Surrogate-model predictions

| crystal | theory | remark | ideal work of separation [J m⁻²] |
|---|---|---|---|
| Pd(001) on YF3(001) (β-YF3 structure) | estimated r2SCAN+rVV10 | this method failed a lab check: a work of adhesion's change between two substrates | 0.8 |
| tetragonal MnPd(001)/cubic ScSe(100) stack | estimated r2SCAN+rVV10 | - | 2.4 |
| Ni(001)/Ta2C(01−12) interface | estimated r2SCAN+rVV10 | this method has passed no lab check, and failed one on pairs that react | 4.4 |
| orthorhombic Cu3Sn(100)/monoclinic SrBi2O4(100) stack | estimated r2SCAN+rVV10 | this method failed a lab check: work of separation | 0.4 |
| Nb(110)/Sr2TiO4(001) interface | estimated r2SCAN+rVV10 | this method failed a lab check: a work of adhesion's change between two substrates | 1.4 |
| cubic Ir3Ge7(110)/half-Heusler YNiSb(110) stack | estimated r2SCAN+rVV10 | this method failed a lab check: work of separation | 2.3 |
| cubic InSb(111)A/cubic CdTe(111)A stack | estimated r2SCAN+rVV10 | - | 0.7 |
| monoclinic Pt6Si5(001)/orthorhombic BaAg2(011) stack | estimated r2SCAN+rVV10 | - | 1.9 |